Q: What does ML-HSE06 give for the (110) face of BaAs10 (Cmc21) (from the bulk band edges)?
A: The VBM depth below vacuum is 4.89 eV.

Task: estimate the ML-HSE06 result for the (0001) face of Mg2AlVO6 (R3) (from the bulk band edges).
Answer: VBM depth below vacuum 7.27 eV

Q: What does ML-HSE06 give for the (032) face of Cs6Rb4Co15S20 (Pc) (from the bulk band edges)?
A: The VBM depth below vacuum is 4.71 eV.

Q: What does ML-HSE06 give for the (110) surface of P2S3 (Pccn) (from the bulk band edges)?
A: The VBM depth below vacuum is 6.40 eV.

Task: estimate the ML-HSE06 result for the (10-10) face of Cs2ThCl6 (P-3m1) (from the bulk band edges).
Answer: VBM depth below vacuum 7.48 eV

Task: estimate the ML-HSE06 result for the (001) face of BaCu2Sn2O7 (Pnma) (from the bulk band edges).
Answer: VBM depth below vacuum 6.48 eV

Task: estimate the ML-HSE06 result for the (100) face of K2NaGaO3 (Cmme) (from the bulk band edges).
Answer: VBM depth below vacuum 4.08 eV

Task: estimate the ML-HSE06 result for the (110) face of ZnGaGeN3 (Cc) (from the bulk band edges).
Answer: VBM depth below vacuum 6.57 eV

Q: What does ML-HSE06 give for the (111) face of MgPtBe4 (F-43m) (from the bulk band edges)?
A: The VBM depth below vacuum is 4.10 eV.

Q: What does ML-r2SCAN+rVV10 give for the (010) face of ScAl4P5 (Cmc21) (from the bulk band edges)?
A: The VBM depth below vacuum is 5.83 eV.

Q: What does ML-r²SCAN give for the (111) face of Ba2ScTaO6 (Fm-3m) (from the bulk band edges)?
A: The VBM depth below vacuum is 3.40 eV.

Task: estimate the ML-HSE06 result for the (011) face of MgRhF5 (P21/c) (from the bulk band edges).
Answer: VBM depth below vacuum 8.93 eV

Task: estimate the ML-HSE06 result for the (111) surface of BaCoCrF7 (P2/c) (from the bulk band edges).
Answer: VBM depth below vacuum 7.53 eV

Q: What does ML-r²SCAN give for the (01-1) surface of SrTl6O4(PO4)4 (P-1) (from the bulk band edges)?
A: The VBM depth below vacuum is 7.29 eV.

Q: What does ML-r2SCAN+U give for the (11-1) face of ZrNbO4 (C2/m) (from the bulk band edges)?
A: The VBM depth below vacuum is 4.31 eV.

Q: What does ML-r²SCAN give for the (111) face of Ca3WO6 (C2/m) (from the bulk band edges)?
A: The VBM depth below vacuum is 6.26 eV.

Q: What does ML-HSE06 give for the (001) surface of Cs2(UO2)2(SO4)3 (P-421m) (from the bulk band edges)?
A: The VBM depth below vacuum is 7.41 eV.

Q: What does ML-HSE06 give for the (210) face of In3GaSb4 (P-43m) (from the bulk band edges)?
A: The VBM depth below vacuum is 4.62 eV.

Task: estimate the ML-HSE06 result for the (100) face of Nd2TiS4 (Pca21) (from the bulk band edges) (remark: 4f levels left out).
Answer: VBM depth below vacuum 4.51 eV

Q: What does ML-r²SCAN give for the (01-12) face of BaSnF6 (R-3) (from the bulk band edges)?
A: The VBM depth below vacuum is 9.96 eV.

Q: What does ML-r²SCAN give for the (010) face of Lu2Si4CN6 (P21/c) (from the bulk band edges)?
A: The VBM depth below vacuum is 4.42 eV.

Task: estimate the ML-HSE06 result for the (10-1) face of BaAgInP2 (C2/m) (from the bulk band edges).
Answer: VBM depth below vacuum 3.92 eV

Task: estimate the ML-HSE06 result for the (010) face of Sr3Hf3Ga2Sn3Ge3O24 (Cm) (from the bulk band edges).
Answer: VBM depth below vacuum 8.14 eV

Q: What does ML-r²SCAN give for the (010) surface of Cs3PS4 (Cmc21) (from the bulk band edges)?
A: The VBM depth below vacuum is 3.74 eV.